Properties predicted by machine learning for possibly hypothetical materials (not calculations).

We ran ML-r²SCAN+rVV10 on the PtTe2 monolayer/TaC(100) interface and found that its unrelaxed W_sep is 0.96 J/m2. When crystalline Nb3ScN4 in contact with a-Al2O3 is calculated with ML-DFT (r2SCAN) (remark: a learned potential made the glass; this method failed a lab check), the EWF is 3.52 eV. We ran ML-DFT (r2SCAN) on scandium diboride (ScB2) (No. 141) and found that its estimated band gap E_g is 0.00 eV. When MgCl2(0001) (P-3m1) on BeO(10-10) (P63mc) is calculated with ML-r²SCAN+rVV10 (remark: this method failed a lab check), the work of separation is 0.26 J/m2.